{"formula": "SrV3NiBi2O14", "sg": "P63mc", "xc": "ML-PBEsol+U", "total (electronic + ionic) dielectric constant": 17.6}
{"formula": "Ni(111) on NaTaO3(010) (orthorhombic perovskite structure)", "xc": "ML-r²SCAN+rVV10 with HSE06 band edges", "Ec − EF at the interface [eV]": 0.51}
{"formula": "Sr2Ni", "sg": "Pnma", "xc": "ML-r²SCAN+rVV10", "free-carrier plasma frequency [eV]": 2.02}
{"formula": "non-crystalline Al₀.₅Hf₀.₅O₀.₈₃₉N₀.₆₀₇", "xc": "ML-r²SCAN+rVV10", "remark": "a learned potential made the glass", "Young modulus [GPa]": 169}
{"formula": "(110) PdNiO surface", "sg": "P4/mmm, No. 123", "xc": "ML-RPBE", "ΔE_O (RPBE) [eV]": 1.47}
{"formula": "PtBi₂/InGaAs₂(001) contact", "xc": "ML-r²SCAN with HSE06 band edges", "remark": "this method failed a lab check", "Ec − EF at the interface [eV]": 0.08}
{"formula": "RuAl/AlAs(001) contact", "xc": "ML-r²SCAN", "areal energy density of the interface [J m⁻²]": 1.16}
{"formula": "(213) Ag₂LaO₄ surface", "sg": "I4₁/a, No. 88", "case": "from the bulk band edges", "xc": "ML-r²SCAN", "VBM depth below vacuum [eV]": 5.19}
{"formula": "NaBaAgGeS4", "sg": "I-4", "xc": "ML-TASK", "estimated VBM–CBM gap [eV]": 2.67}
{"formula": "Al₃Sc(111) bonded to Ca-ended CaSnO₃(010)", "xc": "ML-r²SCAN+rVV10 with HSE06 band edges", "Ec − EF at the interface [eV]": 0.03}
{"formula": "non-crystalline In₇As₁₁Sb₆Se₇₆ (at.%)", "xc": "ML-r²SCAN with HSE06's shift", "remark": "a learned potential made the glass; this method failed a lab check", "estimated Tauc optical gap [eV]": 1.34}
{"formula": "non-crystalline (Al₂O₃)₀.₄₆(HfO₂)₀.₃₂₁(ZrO₂)₀.₂₁₉", "xc": "ML-r²SCAN+rVV10", "remark": "a learned potential made the glass", "mass per unit volume [g/cm³]": 5.28}
{"formula": "BiOI(001)/rhombohedral LaAlO₃(011̄2) heterointerface", "xc": "ML-r²SCAN+rVV10 with HSE06 band edges", "VBM of BiOI relative to LaAlO₃ [eV]": -1.11}
{"formula": "(0001) Rh₂Sn₇Zr₂Mg₈ surface", "sg": "P6₃/mmc, No. 194", "xc": "ML-r²SCAN", "surface energy per unit area [J m⁻²]": 0.71}
{"formula": "(110) Zn₃Tl₂S₄ surface", "sg": "C222, No. 21", "case": "from the bulk band edges", "xc": "ML-HSE", "VBM depth below vacuum [eV]": 5.52}
{"formula": "wurtzite-derived MoZn₃N₄", "case": "zinc self-interstitial (Znᵢ)", "xc": "ML-HSE", "remark": "further charges may be stable", "(+/0) defect level above the top of the valence band [eV]": 2.58}
{"formula": "junction between Al₀.₄₃₇₅In₀.₅₆₂₅As and AlSb on a (001) InP substrate", "xc": "ML-HSE06 + SOC", "remark": "this method failed a lab check", "CBM of AlSb relative to In₀.₅₆₂₅Al₀.₄₃₇₅As [eV]": 0.46}
{"formula": "K(110) on Si-ended Mo5Si3(110) (W5Si3 structure)", "xc": "ML-r²SCAN+rVV10", "remark": "this method failed a lab check", "ideal work of separation [J m⁻²]": 1.10}
{"formula": "junction between PbHfO₃ and Pb₀.₅Ba₀.₅SnO₃ on a (001) KTaO₃ substrate", "xc": "an ML model of a dielectric-dependent hybrid + SOC", "remark": "this method failed a lab check", "VBM of PbHfO₃ relative to Ba₀.₅Pb₀.₅SnO₃ [eV]": 0.67}
{"formula": "In₂Cs₄O₅", "sg": "C2/c, No. 15", "xc": "ML-r²SCAN+U and HSE06", "total (electronic + ionic) dielectric constant": 11.6}
{"formula": "crystalline Ta₃NbN₄ on an a-Al₂O₃ substrate, with 2 O/nm² at the interface", "xc": "ML-r²SCAN", "remark": "a learned potential made the glass", "work of separation W_sep without relaxation [J m⁻²]": 3.00}
{"formula": "MnV2O6", "sg": "P-1", "xc": "ML-r²SCAN+U", "bulk modulus K [GPa]": 91}
{"formula": "non-crystalline Si₀.₆₇Al₀.₃₃O₁.₅₂₃N₀.₂₀₈", "xc": "ML-r²SCAN", "remark": "a learned potential made the glass", "E_form [eV atom⁻¹]": -2.70}
{"formula": "Ti₂ZrN", "sg": "Cmmm, No. 65", "xc": "ML-r²SCAN, quasi-harmonic to first order", "mean linear thermal expansion coefficient at room temperature from r2SCAN [ppm/K]": 5.9}